## (Yb,Rb)Ox-inserted amorphous SiO2/HfO2 (inserted cations: 75% Yb, 25% Rb)
ML-r2SCAN results
remark: a learned potential made the glass; this method failed a lab check; the HfO2 is largely crystalline
shift in threshold voltage: -0.760 V

## β-(AlxGa1−x)2O3 (x = 0.375)/β-(AlxGa1−x)2O3 (x = 0.75) heterojunction on β-Al0.25Ga1.75O3(001)
an ML model of a dielectric-dependent hybrid with spin–orbit coupling results
remark: this method failed a lab check
hole barrier from β-Al0.75Ga1.25O3 into β-Al1.5Ga0.5O3: 0.23 eV